Properties predicted by machine learning for possibly hypothetical materials (not simulated directly).

## La₂MgNiO₆ (lanthanum magnesium nickel oxide) [R-3], for T = 300 K
ML-r2SCAN+U results
isotopically pure lattice thermal conductivity: 2.77 W/m·K

## Cd1 Cu2 S2 Se2 Si1 [Fmm2]
ML-r2SCAN+rVV10 results
isotopically pure average lattice thermal conductivity at 300 K (r2SCAN, BTE): 3.4 W/m·K

## KWNbO₆ (potassium tungsten niobium oxide) [P-31c], for T = 300 K
ML-DFT-r2SCAN results
isotopically pure lattice thermal conductivity: 1.88 W/m·K

## Ac₂IrO₆ (actinium iridium oxide) [P2₁/c], for T = 300 K
ML-DFT-r2SCAN results
isotopically pure lattice thermal conductivity: 2.58 W/m·K

## Ga2 S2 Se1 [I4₁md]
ML-r2SCAN+rVV10 results
isotopically pure average lattice thermal conductivity at 300 K (r2SCAN, BTE): 4.6 W/m·K

## Ruddlesden–Popper Li₂SrNb₂O₇ [Cmcm], for T = 300 K
ML-r2SCAN+U results
isotopically pure lattice thermal conductivity: 3.7 W/m·K

## GaCuHfS₃ (gallium copper hafnium sulfide) [Cmcm], temperature: 300
ML-r2SCAN+rVV10 results
isotopically pure average lattice thermal conductivity at 300 K (r2SCAN, BTE): 1.49 W/m·K

## B1 In1 Na2 O4 [I-4], for T = 300 K
ML-DFT-r2SCAN results
isotopically pure lattice thermal conductivity: 4.0 W/m·K

## ZnCo2Se4 [Fd-3m], temperature: 300
ML-r2SCAN+rVV10 results
isotopically pure average lattice thermal conductivity at 300 K (r2SCAN, BTE): 17.1 W/m·K

## CdAlSbTe [Pmn21], temperature: 300
ML-r2SCAN+rVV10 results
isotopically pure average lattice thermal conductivity at 300 K (r2SCAN, BTE): 6.0 W/m·K

## InGa₃Se₄ (indium gallium selenide) [P2₁/m], temperature: 300
ML-r2SCAN+rVV10 results
isotopically pure average lattice thermal conductivity at 300 K (r2SCAN, BTE): 6.8 W/m·K

## TeS2 [R3m]
ML-r2SCAN+D4 results
isotopically pure average lattice thermal conductivity at 300 K (r2SCAN, BTE): 3.11 W/m·K

## CoGdO₃ (cobalt gadolinium oxide) [R-3], for T = 300 K
ML-r2SCAN+U results
isotopically pure lattice thermal conductivity: 7.1 W/m·K

## MgBeS2 [Cm], at 300 K
ML-DFT-r2SCAN results
isotopically pure lattice thermal conductivity: 21.7 W/m·K

## BeGaSiN3 [Cc], temperature: 300
ML-DFT-r2SCAN results
isotopically pure average lattice thermal conductivity at 300 K (r2SCAN, BTE): 75 W/m·K

## Ba₃Y₈ZnO₁₆ (barium yttrium zinc oxide) [C222], for T = 300 K
ML-DFT-r2SCAN results
isotopically pure lattice thermal conductivity: 2.93 W/m·K

## HoTiO₃ (holmium titanium oxide) [Pnma], for T = 300 K
ML-r2SCAN+U results
isotopically pure lattice thermal conductivity: 5.2 W/m·K

## Ag2 Mg1 O4 Si1 [I-4]
ML-DFT-r2SCAN results
isotopically pure average lattice thermal conductivity at 300 K (r2SCAN, BTE): 1.00 W/m·K

## Sr₃In₂As₄ (strontium indium arsenide) [C2/m], for T = 300 K
ML-r2SCAN+rVV10 results
isotopically pure lattice thermal conductivity: 1.99 W/m·K

## CdTeO4 [P2/c]
ML-r2SCAN+rVV10 results
isotopically pure average lattice thermal conductivity at 300 K (r2SCAN, BTE): 6.5 W/m·K

## Ag4 Ga3 Na2 O12 V3 [I4₁/amd]
ML-DFT-r2SCAN results
isotopically pure average lattice thermal conductivity at 300 K (r2SCAN, BTE): 3.00 W/m·K

## As1 P1 Si1 Zn1 [P-1], temperature: 300
ML-r2SCAN+rVV10 results
isotopically pure average lattice thermal conductivity at 300 K (r2SCAN, BTE): 19.6 W/m·K

## Sr₃Ca₃ScN₅ (strontium calcium scandium nitride) [C2/c], for T = 300 K
ML-DFT-r2SCAN results
isotopically pure lattice thermal conductivity: 2.61 W/m·K

## Na3NSeO3 [R3c], at 300 K
ML-DFT-r2SCAN results
isotopically pure lattice thermal conductivity: 1.55 W/m·K